Surrogate-model predictions

* Pd<sub>13</sub>Te<sub>3</sub>(100)/BaHBr(001) stack: ML-predicted r²SCAN+rVV10 (remark: this method failed a lab check: work of separation) work of separation 0.7 J/m²
* Cmcm BaCu4S3(011) on Pnma SnS(100): ML-predicted r²SCAN+rVV10 work of separation 0.5 J/m²
* Nb<sub>2</sub>Se(001)/Pt<sub>2</sub>Si(100) stack: ML-predicted r²SCAN+rVV10 work of separation 1.6 J/m²
* Fe(110)/TiSb<sub>2</sub>(110) stack: ML-predicted r²SCAN+rVV10 work of separation 3.2 J/m²
* TaSi<sub>2</sub>(10-10)/CdAs<sub>2</sub>O<sub>6</sub>(10-10) stack: ML-predicted r²SCAN+rVV10 (remark: this method failed a lab check: work of separation) work of separation 3.2 J/m²
* CuAu(101)/cubic GaN(100) stack: ML-predicted r²SCAN+rVV10 (remark: this method failed a lab check: work of separation) work of separation 2.9 J/m²
* Mo<sub>2</sub>C(101)/Mg(10-11) stack: ML-predicted r²SCAN+rVV10 work of separation 2.9 J/m²
* TiSi<sub>2</sub>(010) [Fddd]/Ru(0001) stack: ML-predicted r²SCAN+rVV10 work of separation 4.6 J/m²
* cubic CdS(110)/Ba<sub>2</sub>CaWO<sub>6</sub>(110) stack: ML-predicted r²SCAN+rVV10 work of separation 0.9 J/m²
* Ca<sub>2</sub>AsI(10-14)/CuPN<sub>2</sub>(101) stack: ML-predicted r²SCAN+rVV10 work of separation 2.1 J/m²
* HfIr<sub>3</sub>(100)/PmPo(100) stack: ML-predicted r²SCAN+rVV10 work of separation 3.2 J/m²
* LiGa(111)/Pa(110) stack: ML-predicted r²SCAN+rVV10 work of separation 2.1 J/m²
* SnF<sub>3</sub>(110)/InGaSb<sub>2</sub>(100) [zincblende (110)] stack: ML-predicted r²SCAN+rVV10 work of separation 0.5 J/m²
* TiB<sub>2</sub>(10-12)/CsH(100) stack: ML-predicted r²SCAN+rVV10 (remark: this method failed a lab check: work of separation) work of separation 1.3 J/m²
* Pd(111)/Gd<sub>2</sub>BiO<sub>2</sub>(101) stack: ML-predicted r²SCAN+rVV10 work of separation 2.3 J/m²
* BeTe(110)/CuBSe<sub>2</sub>(101) stack: ML-predicted r²SCAN+rVV10 work of separation 0.7 J/m²
* La(001) on AlN(10−10) (wurtzite structure): ML-predicted r²SCAN+rVV10 (remark: this method failed its lab check) work of separation 2.2 J/m²
* R-3m PdCoO2(0001) on R3m InSe(0001): ML-predicted r²SCAN+rVV10 (remark: this method failed a lab check: work of separation) work of separation 1.8 J/m²
* ScB<sub>12</sub>(100)/WSi<sub>2</sub>(001) stack: ML-predicted r²SCAN+rVV10 work of separation 3.4 J/m²
* Fm-3m HoS(100) on Fm-3m NdTe(100): ML-predicted r²SCAN+rVV10 work of separation 0.9 J/m²
* LaGaO<sub>3</sub>(100)/AlGaAs<sub>2</sub>(100) [zincblende (110)] stack: ML-predicted r²SCAN+rVV10 work of separation 2 J/m²
* I4/mcm Mo5Ge3(100) on I41md NbP(103): ML-predicted r²SCAN+rVV10 work of separation 2.3 J/m²
* Ni<sub>3</sub>Sn<sub>4</sub>(001)/Ni<sub>5</sub>Ge<sub>3</sub>(100) stack: ML-predicted r²SCAN+rVV10 work of separation 2.7 J/m²
* Fm-3m TiC(100) on I4/m Ta4N5(001): ML-predicted r²SCAN+rVV10 work of separation 4.4 J/m²